Properties predicted by machine learning for possibly hypothetical materials (not simulated directly):

When amorphous Sr90Ba10 oxynitride with 10% N is calculated with ML-r²SCAN+rVV10 (remark: a learned potential made the glass), the Young's modulus is 48 GPa.
When IGZO glass (In:Ga:Zn = 48:30:22) is calculated with ML-r²SCAN+rVV10 (remark: a learned potential made the glass), the Young's modulus is 106 GPa.
We ran ML-r²SCAN+rVV10 on lead-arsenic-tellurium glass (21 at.% Pb, 54 at.% As and 25 at.% Te) (remark: a learned potential made the glass) and found that its Young's modulus is 26 GPa.
When Si17.4P10.9La3.9O67.8 glass is calculated with ML-r²SCAN+rVV10 (remark: a learned potential made the glass), the Young's modulus is 57 GPa.
When amorphous Hf69Ti22Mg9 oxide is calculated with ML-r²SCAN+rVV10 (remark: a learned potential made the glass), the Young's modulus is 143 GPa.
We ran ML-r²SCAN+rVV10 on Sc17.9Ti11.6Ge4.9Ca3O62.7 glass (remark: a learned potential made the glass) and found that its Young's modulus is 116 GPa.
When silicon-bromine glass (82 at.% Si and 18 at.% Br, mass density 2.238 g cm⁻³) is calculated with ML-r²SCAN+rVV10 (remark: a learned potential made the glass), the Young's modulus is 85 GPa.
When amorphous Ge28Se32Te40 is calculated with ML-r²SCAN+rVV10 (remark: a learned potential made the glass), the Young's modulus is 18 GPa.
When amorphous Sn41W24Si24N11 oxide is calculated with ML-r²SCAN+rVV10 (remark: a learned potential made the glass), the Young's modulus is 66 GPa.
When germanium-silicon-tellurium glass (17 at.% Ge, 22 at.% Si and 61 at.% Te) is calculated with ML-r²SCAN+rVV10 (remark: a learned potential made the glass), the Young's modulus is 20 GPa.
When Ti16.7Hf10.1Sr5.6Ta2.4O65.2 glass is calculated with ML-r²SCAN+rVV10 (remark: a learned potential made the glass), the Young's modulus is 109 GPa.
When Ta13.4Zr10.3Hf7.5O68.9 glass is calculated with ML-r²SCAN+rVV10 (remark: a learned potential made the glass), the Young's modulus is 119 GPa.
We ran ML-r²SCAN+rVV10 on tin-silicon-selenium glass (18 at.% Sn, 9 at.% Si and 73 at.% Se) (remark: a learned potential made the glass) and found that its Young's modulus is 17 GPa.
When SiC0.351 glass (mass density 2.411 g cm⁻³) is calculated with ML-r²SCAN+rVV10 (remark: a learned potential made the glass), the Young's modulus is 148 GPa.
We ran ML-r²SCAN on amorphous N82B11Cr7 (remark: a learned potential made the glass; the modulus is about 15% above a fully relaxed glass's) and found that its Young's modulus is 45 GPa.
When cobalt-titanium-iron glass (47 at.% Co, 34 at.% Ti and 19 at.% Fe) is calculated with ML-r²SCAN (remark: a learned potential made the glass; the modulus is about 15% above a fully relaxed glass's), the Young's modulus is 138 GPa.